Output of a DFT surrogate for materials that may not exist (not first-principles results).

ML-r²SCAN+rVV10 predicts that Te6SeSO16 (P-1) has an ω_max of 1073 cm^-1.
ML-r²SCAN+rVV10 gives Ba2Zr6MnCl17 (I4/m) (at 300 K) a phonon frequency below which 50% of the heat is carried of 25.3 cm^-1.